Surrogate-model predictions

Within ML-HSE06, the Al_Zr-Si_Zr complex in HfZrO4 [Pc] (an ordered alloy) is found to have a reaction energy gain for Al_Zr(-1) + Si_Zr(0) → Al_Zr–Si_Zr(-1) of 0.65 eV. Within estimated HSE06, In on Hf's site next to Se on O's site in monoclinic HfO2 is found to have a pair binding energy (In_Hf(+1) + Se_O(+6) → In_Hf–Se_O(+7)) of 1.86 eV.